Output of a DFT surrogate for materials that may not exist (not first-principles results):

Within ML-r2SCAN+rVV10 with HSE06 band edges, the Ag vacancy (VAg) in AgInP2Se6 in P-31c, no. 163 (in the growth that favours it most) (remark: further charges may be stable) is found to have an energy of defect formation with the Fermi level at the gap centre of -0.05 eV.

Within ML-r2SCAN with HSE06 band edges, the Se vacancy (VSe) in CdAg8Sn2WSe12 in P-1, no. 2 (in the growth that favours it most) (remark: further charges may be stable) is found to have an energy of defect formation with the Fermi level at the gap centre of 1.03 eV.

Interstitial N in InSiAs in Imm2 was studied in an ML model of the study of a defect (r2SCAN+rVV10, against HSE06's band edges) (remark: further charges may be stable), where its defect formation energy at mid-gap under the most favorable growth conditions equals 3.38 eV.

Within an ML model of the study of a defect (r2SCAN, against HSE06's band edges), Ti at the Al position (TiAl) in LuIn7Al24P32 in P-43m, no. 215 (remark: further charges may be stable) is found to have a defect formation energy at mid-gap under the most favorable growth conditions of 1.68 eV.